A (110)-oriented surface of half-Heusler BeLiN was studied in ML-RPBE, where its adsorption energy of N by RPBE equals 1.46 eV.
Within ML-RPBE, the (10-11) surface of Na2NiPbAu2S4 (R-3) is found to have an adsorption energy of OH by RPBE of 0.56 eV.